Estimates for ideal, clean interfaces

When P-6m2 MoC(10-10) on P6/mmm NdGa2(0001) is calculated with ML-estimated r2SCAN+rVV10, the interfacial work of separation is 3.7 J m-2.

When the Ti₅Si₃(101̄0)/Ti₅Al₂C₃(0001) interface is calculated with ML-estimated r2SCAN+rVV10, the interfacial work of separation is 4.3 J m-2.

We ran ML-estimated r2SCAN+rVV10 on Fm-3m ScSb(100) on I-4 BPO4(100) (remark: this method failed a lab check: work of separation) and found that its interfacial work of separation is 0.5 J m-2.

When the WP₂(111)/BaNbO₃(110) interface is calculated with ML-estimated r2SCAN+rVV10, the interfacial work of separation is 1.4 J m-2.

When the Sr₂NBr(0001)/Sr₂NI(0001) interface is calculated with ML-estimated r2SCAN+rVV10, the interfacial work of separation is 1.1 J m-2.

When Pm-3m AuZn(100) on F-43m YPtSb(110) is calculated with ML-estimated r2SCAN+rVV10 (remark: this method failed a lab check: work of separation), the interfacial work of separation is 2.1 J m-2.

When the Nb₅Te₄(110)/VN(100) interface is calculated with ML-estimated r2SCAN+rVV10, the interfacial work of separation is 0.8 J m-2.

We ran ML-estimated r2SCAN+rVV10 on R-3c Ti2O3(11-20) on R-3c LaAlO3(11-20) (remark: this method failed a lab check: work of separation) and found that its interfacial work of separation is 2.8 J m-2.

When the NbRh₃(100)/Rb₂Se(110) interface is calculated with ML-estimated r2SCAN+rVV10 (remark: this method failed a lab check: work of separation), the interfacial work of separation is 1.2 J m-2.

When Ba(110) on ZrO2(100) (polar orthorhombic hafnia structure) is calculated with ML-estimated r2SCAN+rVV10 (remark: this method failed a lab check: a work of adhesion's change between two substrates), the interfacial work of separation is 1.4 J m-2.

When the PaN(100)/SnO(001) interface is calculated with ML-estimated r2SCAN+rVV10 (remark: this method failed a lab check: work of separation), the interfacial work of separation is 1 J m-2.

When the β-Co(111)/hexagonal CdS(101̄0) interface is calculated with ML-estimated r2SCAN+rVV10 (remark: this method failed a lab check: work of separation), the interfacial work of separation is 1.5 J m-2.

We ran ML-estimated r2SCAN+rVV10 on the HfTe₂(0001)/NiSi₂(111) interface and found that its interfacial work of separation is 0.5 J m-2.

We ran ML-estimated r2SCAN+rVV10 on the tetragonal YSi₂(101)/CuAl₂(101) interface and found that its interfacial work of separation is 2 J m-2.

When the SrPd₂(111)/PaAs₂(001) interface is calculated with ML-estimated r2SCAN+rVV10, the interfacial work of separation is 1.8 J m-2.

We ran ML-estimated r2SCAN+rVV10 on the Nb₂Se(100)/Co₂AlSi₂(0001) interface and found that its interfacial work of separation is 1.9 J m-2.

We ran ML-estimated r2SCAN+rVV10 on the TiGa₃(101)/Ni₃P(101) interface and found that its interfacial work of separation is 3.4 J m-2.

We ran ML-estimated r2SCAN+rVV10 on the Ni₃N(0001)/Te₂O₅(001) interface (remark: this method failed a lab check: work of separation) and found that its interfacial work of separation is 1.5 J m-2.

When the Y₂BiO₂(101)/Ti₅Se₄(100) interface is calculated with ML-estimated r2SCAN+rVV10, the interfacial work of separation is 0.5 J m-2.

When R-3m LiPb(11-20) on I-42d CuGaSe2(101) is calculated with ML-estimated r2SCAN+rVV10 (remark: this method failed a lab check: work of separation), the interfacial work of separation is 0.7 J m-2.

When the TbMg(100)/Cs₂SnCl₆(100) interface is calculated with ML-estimated r2SCAN+rVV10 (remark: this method failed a lab check: work of separation), the interfacial work of separation is 1.1 J m-2.

We ran ML-estimated r2SCAN+rVV10 on the Ti₃O(0001)/BaPd(010) interface and found that its interfacial work of separation is 2.1 J m-2.

When Fm-3m Pb(110) on Fm-3m Co(100) is calculated with ML-estimated r2SCAN+rVV10, the interfacial work of separation is 2.4 J m-2.

We ran ML-estimated r2SCAN+rVV10 on the CoPt(001)/CoSn₂(100) interface and found that its interfacial work of separation is 3 J m-2.

We ran ML-estimated r2SCAN+rVV10 on the ZrH₂(112)/Ti₂O(101̄0) interface and found that its interfacial work of separation is 2.9 J m-2.

We ran ML-estimated r2SCAN+rVV10 on the Zr(101̄0)/Cu(111) interface and found that its interfacial work of separation is 3.5 J m-2.

We ran ML-estimated r2SCAN+rVV10 on the K₂Te(110)/cubic CdS(110) interface and found that its interfacial work of separation is 0.6 J m-2.

We ran ML-estimated r2SCAN+rVV10 on Sc(0001) bonded to baddeleyite-structured HfO₂(1̄11) (remark: this method failed a lab check: a work of adhesion's change between two substrates) and found that its interfacial work of separation is 2.2 J m-2.

We ran ML-estimated r2SCAN+rVV10 on the Ac(111)/Zr₅Si₃(0001) interface and found that its interfacial work of separation is 2.3 J m-2.

We ran ML-estimated r2SCAN+rVV10 on the Ga(001)/Mg₃Sb₂(0001) interface (remark: this method failed a lab check: work of separation) and found that its interfacial work of separation is 1.1 J m-2.

We ran ML-estimated r2SCAN+rVV10 on the SiO₂(101) (P4₁2₁2)/Si₂N₂O(010) interface and found that its interfacial work of separation is 2.4 J m-2.

When the HfS₂(0001)/ilmenite-type CaSnO₃(011̄2) interface is calculated with ML-estimated r2SCAN+rVV10, the interfacial work of separation is 0.4 J m-2.